Predictions of a model fitted to DFT for real and hypothetical materials (not first-principles results)

| Formula | Space group | Theory | m*$_{DOS}$ (electrons) [m₀] |
|---|---|---|---|
| Cu2NiGeO4 | P2/m | ML-r2SCAN+U | 0.46 |
| RuGaLi$_{6}$F$_{14}$ | P4$_{3}$32, #212 | ML-r2SCAN | 22.9 |
| Na$_{2}$SrMgSb$_{2}$O$_{8}$ | P2$_{1}$/c, #14 | ML-r2SCAN | 0.42 |
| InS$_{2}$H | Pc, #7 | ML-r2SCAN+rVV10 | 0.28 |
| GaSnTaO6 | P2/c | ML-r2SCAN+rVV10 | 0.86 |
| AmTl$_{3}$Br$_{6}$ | C2, #5 | ML-r2SCAN+rVV10 | 8.1 |
| Ni$_{2}$S$_{4}$F | Cc, #9 | ML-r2SCAN+U | 2.60 |
| CaSn$_{3}$P$_{4}$S$_{14}$ | P2$_{1}$/c, #14 | ML-r2SCAN | 3.4 |
| Sc$_{3}$TlS$_{5}$ | P2$_{1}$/m, #11 | ML-r2SCAN | 2.03 |
| Ca$_{9}$H$_{10}$O$_{2}$ | P2$_{1}$, #4 | ML-r2SCAN+rVV10 | 3.6 |
| cubic perovskite PdRbF$_{3}$ | - | ML-r2SCAN | 4.4 |
| TlTcS$_{2}$O$_{8}$ | R$\bar{3}$, #148 | ML-r2SCAN | 7.8 |